Output of a DFT surrogate for possibly hypothetical materials (not calculations)

According to an ML model of the study of a defect (r2SCAN+rVV10, against HSE06's band edges), rhodium replacing silicon (RhSi) in SiSeS (space group P2_1/c, no. 14) (remark: further charges may be stable) has a defect formation energy at mid-gap under the most favorable growth conditions of 2.33 eV.
According to an ML model of the study of a defect (r2SCAN, against HSE06's band edges), antimony replacing oxygen (SbO) in orthorhombic BaSiO3 (remark: further charges may be stable) has a defect formation energy at mid-gap under the most favorable growth conditions of 3.18 eV.
According to an ML model of the study of a defect (r2SCAN+rVV10, against HSE06's band edges), Sc on Hf's site in TlCrHfSe4 (space group P2/m) (remark: further charges may be stable) has a defect formation energy at mid-gap under the most favorable growth conditions of -0.17 eV.
According to ML-r2SCAN with HSE06 band edges, a bismuth atom occupying an aluminum lattice site in lanthanum aluminum oxide La3AlO6 (space group #36) (under the most favorable growth conditions for the defect) (remark: further charges may be stable) has a defect formation energy at mid-gap of 1.09 eV.
According to ML-r2SCAN+rVV10 with HSE06 band edges, aluminum replacing zinc (AlZn) in CdZn4Te4O (space group Imm2, no. 44) (in the growth that favours it most) (remark: further charges may be stable) has a defect formation energy at mid-gap of 1.35 eV.
At the ML model of the study of a defect (r2SCAN, against HSE06's band edges) level, interstitial H in Sc2Al16Ga3N21 (space group Cm) (remark: further charges may be stable) shows a defect formation energy at mid-gap under the most favorable growth conditions of 1.55 eV.
At the ML-r2SCAN with HSE06 band edges level, aluminum replacing boron (AlB) in Li3BO3 (space group P2_1/c, no. 14) (in the growth that favours it most) (remark: further charges may be stable) shows a defect formation energy at mid-gap of 0.97 eV.
According to an ML model of the study of a defect (r2SCAN, against HSE06's band edges), boron replacing selenium (BSe) in Zn2SeO4 (space group Pbca, no. 61) (remark: further charges may be stable) has a defect formation energy at mid-gap under the most favorable growth conditions of 1.84 eV.
At the ML-r2SCAN with HSE06 band edges level, Li on Mg's site in CuMg2GaS4 (space group I-42m) (in the growth that favours it most) (remark: further charges may be stable) shows a defect formation energy at mid-gap of -0.02 eV.
At the ML model of the study of a defect (r2SCAN+rVV10, against HSE06's band edges) level, a carbon interstitial defect (C(i)) in As4S4 (space group P2_1/c, no. 14) (remark: further charges may be stable) shows a defect formation energy at mid-gap under the most favorable growth conditions of 3.11 eV.
At the ML-r2SCAN with HSE06 band edges level, Al on Sn's site in ZnSnP2 (space group I-42d) (in the growth that favours it most) (remark: further charges may be stable) shows a defect formation energy at mid-gap of -0.03 eV.
At the ML model of the study of a defect (r2SCAN, against HSE06's band edges) level, thulium replacing antimony (TmSb) in Zr3Pt3Sb4 (space group I-43d, no. 220) (remark: further charges may be stable) shows a defect formation energy at mid-gap under the most favorable growth conditions of 2.78 eV.
According to an ML model of the study of a defect (r2SCAN+rVV10, against HSE06's band edges), interstitial H in Li7Ag2P3 (space group Cc) (remark: further charges may be stable) has a defect formation energy at mid-gap under the most favorable growth conditions of 1.36 eV.
At the ML model of the study of a defect (r2SCAN, against HSE06's band edges) level, platinum replacing scandium (PtSc) in Sc2S3 (space group Fddd, no. 70) (remark: further charges may be stable) shows a defect formation energy at mid-gap under the most favorable growth conditions of 1.17 eV.
At the ML model of the study of a defect (r2SCAN+rVV10, against HSE06's band edges) level, sulfur replacing phosphorus (SP) in Al6AsP5 (space group P31m, no. 157) (remark: further charges may be stable) shows a defect formation energy at mid-gap under the most favorable growth conditions of -0.10 eV.
At the ML-r2SCAN with HSE06 band edges level, arsenic replacing tin (AsSn) in Cu2CdSnSe3S (space group Cm, no. 8) (in the growth that favours it most) (remark: further charges may be stable) shows a defect formation energy at mid-gap of 0.89 eV.